Estimated by a model fitted to DFT

Calculations on C on Al's site next to Cd on Al's site in theta-Al2O3 (C2/m) with surrogate DFT-HSE06 (remark: shallow levels aren't counted) yield a (2-/3-) defect level below the bottom of the conduction band of 0.11 eV.

With ML-DFT-HSE06, we obtain for the Li_i–O_i pair in monoclinic hafnium(IV) oxide a complex binding energy (energy cost of separating the pair) for Li_i (q = +1) + O_i (q = +1) ⇌ (Li_i-O_i) (q = +2) of -0.06 eV.

Calculations on the Li_Hf–V_Hf pair in hafnium zirconate (Pc, no. 7) (an ordered alloy) with estimated DFT-HSE06 yield a complex binding energy (energy cost of separating the pair) for neutral defects of 1.46 eV.

With estimated DFT-HSE06, we obtain for the Br_Si–S_Si pair in 4H-carborundum (remark: shallow levels aren't counted) a (3+/2+) defect level above the top of the valence band of 1.13 eV.

With ML-DFT-HSE06, we obtain for Pd migration by the interstitial mechanism in ZnS (F-43m) (zinc-blende, charge +2) a migration barrier of 0.87 eV.

Calculations on Ga on Si's site next to Li on Si's site in α-quartz SiO2 (P3221) with ML-estimated DFT-HSE06 yield a complex binding energy (energy cost of separating the pair) for Ga_Si (q = 0) + Li_Si (q = +1) ⇌ (Ga_Si-Li_Si) (q = +1) of 1.89 eV.

With ML-estimated DFT-HSE06, we obtain for Ti on O's site next to interstitial Na in anatase TiO2 (I41/amd) a complex binding energy (energy cost of separating the pair) for neutral defects of 0.33 eV.

With surrogate DFT-HSE06, we obtain for the Fe_i–N_i pair in cubic yttrium sesquioxide a complex binding energy (energy cost of separating the pair) for n-type limit, E_F = E_c of 0.43 eV.